# Output of a DFT surrogate for real and hypothetical materials (not simulated directly)

When the (111) face of orthorhombic yttrium zinc telluride (Y4ZnTe3) (#63) is calculated with ML-r²SCAN+rVV10, the surface energy per unit area is 0.84 J/m². When a (0001)-oriented trigonal tantalum hemicarbide surface (#164) is calculated with ML-DFT (PBEsol), the E_vac − E_F is 4.98 eV. When amorphous Mg88Na9Al3 oxide is calculated with ML-r²SCAN+rVV10 (remark: a learned potential made the glass), the formation energy relative to the pure elements is -2.75 eV per atom. When orthorhombic barium magnesium fluoride (010) on cubic zinc telluride (110) is calculated with ML-r²SCAN+rVV10 with HSE06 band edges, the VBO (BaMgF4 relative to ZnTe) is -5.42 eV. When Ca4La4NiMo2O17 (Pnma) is calculated with ML-HSE06 hybrid DFT (remark: without LO-TO splitting), the highest-frequency Γ mode without LO–TO splitting is 811 cm^-1. We ran ML-r²SCAN+rVV10 on Y-doped TiO2 glass (11 cation % Y) (remark: a learned potential made the glass) and found that its ρ is 4.11 g/cc. When silicon-oxygen glass (82 at.% Si and 18 at.% O, 2.782 g/cm3) is calculated with ML-r²SCAN+rVV10 (remark: a learned potential made the glass), the formation energy relative to the pure elements is -0.35 eV per atom. When a solid solution of hydrogen in aluminum at a temperature of 400 K is calculated with ML-r2SCAN meta-GGA, the Gibbs energy of GB segregation is -0.23 eV. We ran ML-r²SCAN+rVV10 on the (0001) surface of Ba2AuBe (P63/mmc) and found that its surface energy per unit area is 0.28 J/m². We ran ML-r²SCAN with HSE06 band edges on a missing Te atom (v_Te) in monoclinic rubidium silver copper telluride (RbAg2CuTe2) (#12) (in the growth that favours it most) (remark: further charges may be stable) and found that its formation energy (E_F = E_g/2) is 1.91 eV. When trigonal rubidium hexafluorohafnate (#164) is calculated with ML-r2SCAN meta-GGA, the m_h is 16.4 m0. We ran ML-r²SCAN+rVV10 on rhombohedral SiP2Se6 (#146) (remark: without LO-TO splitting) and found that its highest-frequency Γ mode without LO–TO splitting is 493 cm^-1. We ran an ML model of a dielectric-dependent hybrid+SOC on the β-Al1.25In0.25Ga0.5O3/β-Al0.25In0.5Ga1.25O3 heterojunction on β-Al0.25Ga1.75O3(−201) (remark: this method failed a lab check) and found that its VBO (β-Al1.25In0.25Ga0.5O3 relative to β-Al0.25In0.5Ga1.25O3) is -0.52 eV. When orthorhombic BaDyMg4Ga6Rh3 (#63) is calculated with ML-r2SCAN meta-GGA, the modulus of rigidity (G) is 41.9 GPa. We ran ML-r²SCAN+U on V3ZnIn2CuO10 (R-3) and found that its predicted E_g is 0.85 eV. When a (001)-oriented monoclinic KHC5O4S2 surface (#14) is calculated with ML-r2SCAN meta-GGA, the VBM depth below vacuum is 4.96 eV. When the (31-1) face of monoclinic tantalum tungsten carbide (Ta2W2C3) (#12) is calculated with ML-RPBE, the N adsorption energy (RPBE) is -1.19 eV. When amorphous aluminum tantalate on top of silicon is calculated with ML-r²SCAN with hybrid band edges (remark: a learned potential made the glass; this method failed a lab check), the conduction band discontinuity (AlTaO4 relative to Si) is 0.90 eV. When tetragonal hafnium platinum indium antimonide (Hf2Pt2InSb) (#122) is calculated with ML-r2SCAN meta-GGA, the predicted E_g is 1.04 eV. When monoclinic Zn4Ga2TaSbN8 (#6) is calculated with ML-r2SCAN meta-GGA, the formation energy is -0.42 eV per atom. We ran ML-HSE06 hybrid DFT on C-site P (P_C) in triclinic C11H7NO2 (#2) (remark: further charges may be stable) and found that its (+1/0) level relative to the valence band maximum is 1.18 eV. We ran ML-r2SCAN meta-GGA on the (001) face of tetragonal Ba2CaMg intermetallic (#123) and found that its E_vac − E_F is 2.56 eV. We ran ML-r2SCAN meta-GGA on the (010) face of orthorhombic vanadium palladium telluride (V2Pd7Te2) (#38) and found that its surface energy per unit area is 0.57 J/m². We ran ML-HSE06 hybrid DFT on the (10-12) face of trigonal calcium zinc oxide (Ca2ZnO3) (#164) (from the bulk band edges) and found that its VBM depth below vacuum is 5.27 eV. When Zr3Ni on amorphous HfSiO4 is calculated with ML-r2SCAN meta-GGA (remark: a learned potential made the glass), the work of separation W_sep without relaxation is 2.72 J/m². When monoclinic C18H16N2O4 (#14) is calculated with ML-r²SCAN+rVV10, the m_h is 7.5 m0. When Nb-site W (W_Nb) in monoclinic niobium pentoxide (#12) is calculated with ML-r²SCAN with HSE06 band edges (remark: further charges may be stable), the (+1/0) level relative to the valence band maximum is 3.21 eV. When Ba2WMoO6 (C2/c) (at 300 K) is calculated with ML-r²SCAN+U, the phonon thermal conductivity of the isotopically pure crystal is 5.1 W m⁻¹ K⁻¹. We ran ML-r2SCAN meta-GGA on cubic thorium iridium antimonide (ThIrSb) (#216) and found that its K_0 is 128 GPa. When NaTaN2 (Pna21) is calculated with ML-r2SCAN meta-GGA, the predicted E_g is 3.22 eV. When amorphous Be0.9Si0.1O1.1 on top of single-layer molybdenum ditelluride is calculated with ML-r²SCAN with hybrid band edges (remark: a learned potential made the glass; this method failed a lab check), the conduction band discontinuity (Be0.9Si0.1O1.1 relative to MoTe2) is 3.10 eV. We ran ML-r²SCAN+rVV10 on triclinic TaBr3ClF (#1) and found that its K_0 is 11.9 GPa.